Learned estimates of DFT results for possibly hypothetical materials (not calculations)

1. Pb(111)/Sr-terminated SrVO3(001): ML-r2SCAN+rVV10 (remark: this method failed a lab check) ideal work of separation (W_sep) 0.6 J/m2
2. In(101)/NiSi2(110): ML-r2SCAN+rVV10 (remark: this method failed a lab check) ideal work of separation (W_sep) 1.4 J/m2
3. Mg(0001) on La-ended La2SiO5(010) (X1 oxyorthosilicate structure): ML-r2SCAN+rVV10 (remark: this method failed a lab check) ideal work of separation (W_sep) 0.8 J/m2
4. Zn(0001)/O-terminated PdCoO2(0001): ML-r2SCAN+rVV10 (remark: this method failed a lab check) ideal work of separation (W_sep) 2.4 J/m2
5. NiAl(110) on LiF(001) (rock salt structure): ML-r2SCAN+rVV10 (remark: this method failed a lab check) ideal work of separation (W_sep) 0.3 J/m2
6. Re(0001)/polar orthorhombic hafnia-structured HfO2(210): ML-r2SCAN+rVV10 (remark: this method failed a lab check) ideal work of separation (W_sep) 1.6 J/m2
7. Cr(110)/IrSi(011): ML-r2SCAN+rVV10 (remark: this method failed a lab check) ideal work of separation (W_sep) 4.1 J/m2
8. Ag(001)/GaN(10−10): ML-r2SCAN+rVV10 (remark: this method failed a lab check) ideal work of separation (W_sep) 1.4 J/m2
9. RuAl(110)/CeO2(110): ML-r2SCAN+rVV10 (remark: this method failed a lab check) ideal work of separation (W_sep) 1.8 J/m2
10. Al(111) on MgCO3(10−14) (calcite structure): ML-r2SCAN+rVV10 (remark: this method failed a lab check) ideal work of separation (W_sep) 0.3 J/m2
11. Pb(001)/OsO2(110): ML-r2SCAN+rVV10 (remark: this method failed a lab check) ideal work of separation (W_sep) 1.5 J/m2
12. Ir(001)/GaPO4(01−12): ML-r2SCAN+rVV10 (remark: this method failed a lab check) ideal work of separation (W_sep) 1.3 J/m2
13. Sn(100)/Pt2Si(100): ML-r2SCAN+rVV10 (remark: this method failed a lab check) ideal work of separation (W_sep) 2.0 J/m2
14. Pd(111) on YTaO4(010) (M′-fergusonite structure): ML-r2SCAN+rVV10 (remark: this method failed a lab check) ideal work of separation (W_sep) 0.8 J/m2
15. Pd(111) on GaN(10−10) (wurtzite structure): ML-r2SCAN+rVV10 (remark: this method failed a lab check) ideal work of separation (W_sep) 2.4 J/m2
16. Ta(110)/Nb-terminated NbB2(0001): ML-r2SCAN+rVV10 (remark: this method failed a lab check) ideal work of separation (W_sep) 5.5 J/m2